Values estimated by a neural network for real and hypothetical materials (not calculations).

We ran ML-r2SCAN+U on MnGaCl5 [C2/c] and found that its volume dependence of the magnetic moment, ∂ln m/∂ln V is 0.01.
We ran ML-r2SCAN on Zr4Nb4CoNi3 [R-3m, no. 166] and found that its volume dependence of the magnetic moment, ∂ln m/∂ln V is 5.32.